Learned estimates of DFT results for real and hypothetical materials.

[ML-r2SCAN+rVV10] Bi2 In2 Ti3 [I4/mmm]: energy of formation = -0.17 eV/atom
[ML-DD-RSH-CAM] CeTi3O8 [P-1], Y on Ce's site (remark: further charges may be stable): transition level above valence band (+1/0) = 0.97 eV
[an ML model of a dielectric-dependent hybrid + spin-orbit coupling] interface of KTaO₃ with LaInO₃, coherently strained to (001)-oriented SrHfO₃ (remark: this method failed a lab check): electron barrier from the first layer into the second = 1.30 eV
[ML-hybrid DFT (HSE06)] C10H10N4O3 [C2]: predicted band gap = 3.53 eV
[an ML model of a dielectric-dependent hybrid + spin-orbit coupling] interface of Sr₀.₅Ba₀.₅HfO₃ with CaTi₀.₂₅Zr₀.₇₅O₃, coherently strained to (001)-oriented CaTiO₃ (remark: this method failed a lab check): electron barrier from the first layer into the second = -0.72 eV
[ML-DFT (r2SCAN)] Ta2Ga [I4/mcm]: mean linear thermal expansion at 300 K = 6.7 ppm/K
[ML-DFT (r2SCAN)] Pr3CuGa3 [C2/m]: plasma energy in r2SCAN = 2.06 eV
[ML-r2SCAN, quasi-harmonic to first order] B10 Ce1 Li1 [Imm2]: mean linear thermal expansion at 300 K by r2SCAN = 5.8 10⁻⁶/K
[ML-r2SCAN+rVV10 with HSE06 band edges] Ca3Mg2Hg3Se8 [Fmm2], Ca vacancy (remark: further charges may be stable): transition level above valence band (0/-1) = 0.68 eV
[ML-DFT (r2SCAN)] cesium bismuth molybdate(112̄0) surface [P3̄]: surface energy = 0.20 J/m2
[ML-r2SCAN+rVV10] As1 Sb1 Se3 [Pnma]: bulk modulus = 29.4 GPa
[ML-hybrid DFT (HSE06)] Na3LaBi2Se6 [C2/m], (130) surface, from the bulk band edges: ionization energy = 5.24 eV